Calculated results with some random noise added

Task: estimate the approximate HSE06 result for the Mg-on-Hf substitution in the first coordination shell of Y at a site normally held by Hf in baddeleyite-type HfO2.
Answer: binding energy (positive if they attract) (between neutral defects) 0.8 eV

Task: estimate the approximate HSE06 result for a nearest-neighbor pair of a V_La vacancy and a germanium atom occupying a lanthanum site in hexagonal La2O3 (remark: the host may rearrange around Ge_La–v_La(0); Ge_La–v_La can rearrange into a lower defect).
Answer: distance of the 0/-2 level below the conduction band 3.87 eV

Q: What does approximate HSE06 give for Zn in place of one Si atom next to interstitial Co in silicon?
A: The fixed-charge binding energy (q = 0) is 0.85 eV.

Task: estimate the approximate HSE06 result for a nearest-neighbor pair of Zr in place of one Al atom and C in place of one O atom in alpha-Al2O3 (remark: C_O–Zr_Al(+7) has rearranged away from the named sites; C_O–Zr_Al(+7) may not be converged; the host may rearrange around C_O–Zr_Al(+7); C_O(+6) may not be converged).
Answer: binding energy associated with C_O(+6) + Zr_Al(+1) → C_O–Zr_Al(+7) -2.94 eV

Task: estimate the approximate HSE06 result for the W_In substitutional defect in the first coordination shell of Zr on the In sublattice in bixbyite In2O3.
Answer: binding energy (positive if they attract) (W_In(+3) + Zr_In(+1) + e⁻ → W_In–Zr_In(+3)) -0.3 eV

Q: What does approximate HSE06 give for Ge in interstitial configuration carrying total charge +4 in crystalline InGaZnO4, with Ga and Zn ordered in rows (remark: In r2SCAN a form with the displaced host atom further from the guest, or the host further rearranged, lies up to 0.9 eV below the lowest compact form)?
A: The long-range migration barrier (along [0 1 0]) is 1.44 eV.

Task: estimate the approximate HSE06 result for the N_O-Zr_Si pair in α-quartz SiO2.
Answer: thermodynamic +2/+1 level above the valence band 1.65 eV

Q: What does approximate HSE06 give for Ga on As's site next to Sn on Ga's site in ZB GaAs (remark: Ga_As–Sn_Ga(0) can rearrange into a lower defect)?
A: The complex binding energy for total charge 0 is 0.94 eV.

Task: estimate the approximate r2SCAN result for Ar in interstitial configuration, q = 0 in Ga2O3 (β-phase).
Answer: migration enthalpy (along [0 1 0]) 0.27 eV

Q: What does approximate HSE06 give for interstitial hydrogen beside hafnium on the aluminum site in wurtzite AlN?
A: The equilibrium binding energy at mid-gap is 0.54 eV.

Task: estimate the approximate HSE06 result for the first-neighbour pair formed by La at a site normally held by Zr and N on the O sublattice in HfZrO4 [Pc] (an ordered alloy).
Answer: neutral-state association energy 1.55 eV

Task: estimate the approximate HSE06 result for the nearest-neighbour pair of the Li-on-Ga substitution and Si on the Ga sublattice in hexagonal GaN.
Answer: binding energy in the neutral charge state 2.85 eV

Task: estimate the approximate HSE06 result for migration of interstitial platinum in ZrSiO4 [I41/amd] (zircon-type, charge 0).
Answer: migration barrier (along [0 0 1]) 1.17 eV

Task: estimate the approximate r2SCAN result for Cu atom at an interstitial site [+1] in CaF2 [Fm-3m] (fluorite-type).
Answer: diffusion barrier (in all three dimensions) 1.09 eV

Q: What does approximate r2SCAN give for vacancy-mediated Ge_In (V_In partner) carrying total charge -2 in InP [F-43m] (zinc-blende)?
A: The migration enthalpy (in all three dimensions) is 2.35 eV.

Q: What does approximate HSE06 give for the B_C-B_Si complex in 4H-SiC?
A: The energy released by the reaction B_C(0) + B_Si(0) → B_C–B_Si(0) is 2.04 eV.

Q: What does approximate HSE06 give for lanthanum replacing a zirconium atom paired with tantalum substituting for zirconium in monoclinic ZrO2 [P21/c] (remark: the host may rearrange around La_Zr–Ta_Zr(+2))?
A: The E(+2/+1) − E_VBM is 0.3 eV.

Task: estimate the approximate HSE06 result for Mg on B's site next to Mg on B's site in BN [F-43m].
Answer: transition level below conduction band (0/-1) 5.48 eV

Q: What does approximate r2SCAN give for vacancy-mediated nitrogen diffusion in InGaAs2 [P-4m2] (ordered zinc-blende, on As's site, paired with a vacancy of As, charge +1)?
A: The activation energy for migration (along [1 0 0]) is 2.33 eV.

Task: estimate the approximate r2SCAN result for C migration by the interstitial mechanism in Pt [Fm-3m] (fcc).
Answer: activation energy for migration (in all three dimensions) 0.78 eV

Task: estimate the approximate HSE06 result for Na at a Zn site beside Ag in place of one Zn atom in zincite (ZnO) (remark: a level of Na_Zn may be missing).
Answer: binding energy for Ag_Zn(0) + Na_Zn(-1) → Ag_Zn–Na_Zn(-1) 0.14 eV

Task: estimate the approximate HSE06 result for a zinc vacancy in zinc-blende ZnSe [F-43m].
Answer: ε(0/-1) referenced to the valence band edge 0.38 eV

Q: What does approximate HSE06 give for Bi on Ge's site next to Sn on Ge's site in germanium?
A: The neutral binding energy is -0.16 eV.

Q: What does approximate r2SCAN give for Zr migration by the vacancy mechanism in Cu [Fm-3m] (fcc, on Cu's site, paired with a vacancy of Cu)?
A: The hopping barrier for long-range diffusion (in all three dimensions) is 0.87 eV.